Estimates, from a fitted model

For each compound: ML-estimated formation enthalpy [eV/atom]; ML-estimated compression modulus [GPa]; ML-estimated thermal conductivity [W/(m K)]; ML-estimated melting point [K]
Ga7Al2P9 is -0.58, 90, 29.6, 1725
AuAlO2 is -2.08, 200, 14.0, 1915
Sn5Co3 is -0.10, 110, 18.8, 1142
MnHf3K2O9 is -3.12, 140, 2.69, 1971
BaP2N4 is -1.07, 120, 7.5, 1696
Li4Mn6O11 is -2.14, 120, 3.97, 1614
LaBr4 is -1.97, 25, 0.79, 828
Zr0.98Zn0.02Br2.87 is -1.62, 17, 1.03, 867
SnMgAs2 is -0.37, 54, 5.6, 1051
Yb2Te3 is -1.46, 48, 1.16, 1602
Be13Sc is -0.19, 110, 74, 1812
Ru2Gd5 is -0.28, 55, 3.56, 1212
KTa2 (I4/mmm) is 0.29, 48, 17.0, 1570
Sn3Ca2O6 is -2.28, 50, 3.53, 1282
NdCo0.95Ni0.05O2.985 is -2.58, 170, 4.25, 2005
Mo2NiF14 is -2.42, 20, 1.57, 527
GaNa2 is -0.06, 19, 27.0, 600
GeRh4Se8 is -0.48, 110, 2.23, 1359
Gd0.4Eu0.6CoO2.968 is -2.49, 180, 4.06, 1844
Mg2Li is -0.06, 28, 98, 749
Cu2Mn is -0.02, 100, 63, 1281
Zr5Si2.5Ru0.5 is -0.87, 130, 8.9, 2265
HfZn2O4 is -2.68, 160, 5.7, 1958
NaAlH2TiO5 is -2.49, 70, 2.48, 1106